# Values estimated by a neural network for materials that may not exist

ML-r2SCAN+rVV10 run on amorphous Ni52As32Te16 (at.%) (remark: a learned potential made the glass) finished: formation energy E_f = -0.13 eV atom⁻¹